{"formula": "MgGeS3", "sg": "C2/m", "case": "temp. 300 K", "xc": "ML-r2SCAN+rVV10", "isochoric heat capacity Cv [MJ/(m³ K)]": 1.70}
{"formula": "BaSm2CuO5", "sg": "Pnma", "xc": "ML-r2SCAN+U", "energy offset ΔE to the next same-spin valence band [eV]": 0.000}